Throughout this document, values are a machine-learned model's estimates of what the named functional would produce, not calculations or measurements. Some random noise has been added.

Using ML-HSE06, we find that the binding energy (drop in energy from two distant neutral defects to one neutral pair) for Ga substituting for Si as a nearest neighbour of a single Au interstitial in SiGe (F-43m) is 0.96 eV.
The trapping energy (energy released when the neutral cluster binds one more neutral interstitial) obtained with ML-HSE06 for the defect in germanium made by adding an extra Co atom between lattice sites to a complex of one vacancy and four Sn on adjoining lattice sites is 2.11 eV.
The ML-HSE06 prediction for the binding energy (drop in energy from two distant neutral defects to one neutral pair) of a pair of adjacent defects in SiGe, ordered as zinc blende (the real alloy is random) comprising Ag substituting for Si and one Pt atom in place of a host Si atom is about 0.1 eV.
Within ML-HSE06, the binding energy of the added interstitial for the vacancy-centred Al3V cluster in Ge with an extra N atom between lattice sites attached (remark: all defects neutral) comes to about 5.4 eV.
In the case of a single Mg atom replacing Ge with Zr occupying one Ge site as its nearest neighbour in SiGe (F-43m) (remark: all defects neutral), the pairwise binding energy from ML-HSE06 is about 1.34 eV.
Estimated binding energy (drop in energy from two distant neutral defects to one neutral pair) for Pd at an interstitial site immediately neighbouring substitutional Na on the Si site in Si (ML-HSE06): 2.4 eV.
Note on Ru on the Ge sublattice and the Cr-on-Si substitution on neighbouring sites in SiGe, ordered as zinc blende (the real alloy is random): binding energy (drop in energy from two distant neutral defects to one neutral pair) with ML-HSE06 is 1.1 eV.
ML-HSE06 predicts the neutral-pair binding energy for the 1NN complex of the C_i defect with the Sc-on-Si substitution in SiGe, ordered as zinc blende (the real alloy is random) to be 1.1 eV.
